Surrogate-model predictions

According to estimated HSE06, the La_Al-Li_Al complex in alpha-Al2O3 has a neutral complex dissociation energy of 1.46 eV.
According to ML-estimated HSE06, the nearest-neighbour configuration of the C-on-O substitution and Ag substituting for Hf in monoclinic HfO2 [P21/c] has a binding energy (positive if they attract) (Fermi level at mid-gap) of 4.13 eV.